Surrogate-model predictions

{"formula": "Im-3m V(110) on P6/mmm LaCu2(0001)", "xc": "surrogate r²SCAN+rVV10", "interfacial work of separation [J/m^2]": 3.6}
{"formula": "film of Hf2N2S (0001) on Ba2ZnN2 (101)", "xc": "surrogate r²SCAN+rVV10", "interfacial work of separation [J/m^2]": 0.6}
{"formula": "film of TaP (001) on ZrS (001)", "xc": "surrogate r²SCAN+rVV10", "interfacial work of separation [J/m^2]": 2.8}
{"formula": "film of BaZnOS (110) on ScPdSb (110)", "xc": "surrogate r²SCAN+rVV10", "interfacial work of separation [J/m^2]": 1.6}